Machine-learning estimates, not calculations

## I-42d CdSnAs2(110) on Fm-3m NaBr(100)
ML-r2SCAN+rVV10 results
ideal work of separation: 0.27 J/m2

## film of hexagonal Sr (10-11) on hexagonal NiSb (10-10)
ML-r2SCAN+rVV10 results
ideal work of separation: 2.06 J/m2

## Al (001) in contact with Zr-terminated 211 MAX-structured Zr2SnC (0001)
ML-r2SCAN+rVV10 results
remark: this method has passed no lab check, and failed one on pairs that react
ideal work of separation: 3.76 J/m2

## Fd-3m Ge(100) on I41/amd BaCu2O2(101)
ML-r2SCAN+rVV10 results
ideal work of separation: 1.02 J/m2

## Cd(0001) on HfSi2(101) (C49 structure)
ML-r2SCAN+rVV10 results
remark: this method has passed no lab check, and failed one on pairs that react
ideal work of separation: 1.48 J/m2

## film of hcp Er (0001) on tetragonal MnGa (001)
ML-r2SCAN+rVV10 results
ideal work of separation: 3.1 J/m2

## film of cubic Nb3Ge (111) on hexagonal Ru (0001)
ML-r2SCAN+rVV10 results
ideal work of separation: 4.48 J/m2

## film of hcp Tl (0001) on rhombohedral HgIn (11-20)
ML-r2SCAN+rVV10 results
ideal work of separation: 0.93 J/m2

## film of bcc K (100) on tetragonal ZrAl3 (001)
ML-r2SCAN+rVV10 results
ideal work of separation: 0.87 J/m2

## Pm-3m Ni3Si(111) on R-3m Sb(0001)
ML-r2SCAN+rVV10 results
ideal work of separation: 1.61 J/m2

## film of orthorhombic BaPd (010) on L12 VIr3 (110)
ML-r2SCAN+rVV10 results
ideal work of separation: 2.22 J/m2

## P6/mmm FeSn(0001) on Fm-3m InTe(111)
ML-r2SCAN+rVV10 results
ideal work of separation: 1.24 J/m2